# Neural-network predictions for possibly hypothetical materials

Calculations on cubic Ag(110) on orthorhombic BaCu2Se2(101) with ML-r2SCAN+rVV10 with HSE06 band edges (remark: this method failed a lab check) yield an electron barrier of 0.98 eV.
With ML-r2SCAN+rVV10 with HSE06 band edges, we obtain for Pm-3m LaZn(100) on P63/mmc Zr2N2S(0001) (remark: this method failed a lab check) an electron barrier of -0.25 eV.
Calculations on tetragonal FeNi(001) on orthorhombic TiP2S6(100) with ML-r2SCAN+rVV10 with HSE06 band edges (remark: this method failed a lab check) yield an electron barrier of 0.78 eV.
With ML-r2SCAN+rVV10 with HSE06 band edges, we obtain for I41md NbP(001) on P4/nmm CaHI(001) (remark: this method failed a lab check) an electron barrier of 0.64 eV.
Calculations on cubic Pt(100) on rhombohedral Bi2Te2Se(0001) with ML-r2SCAN+rVV10 with HSE06 band edges (remark: this method failed a lab check) yield an electron barrier of -0.53 eV.
With ML-r2SCAN+rVV10 with HSE06 band edges, we obtain for hexagonal WN(0001) on trigonal CaSb2O6(10-12) (remark: this method failed a lab check) an electron barrier of 0.51 eV.
Calculations on cubic LaSn3(110) on tetragonal InGaSb2(100) [zincblende (110)] with ML-r2SCAN+rVV10 with HSE06 band edges (remark: this method failed a lab check) yield an electron barrier of 0.03 eV.
With ML-r2SCAN+rVV10 with HSE06 band edges, we obtain for tetragonal MnPd(101) on tetragonal Ca4P2O(001) (remark: this method failed a lab check) an electron barrier of 0.43 eV.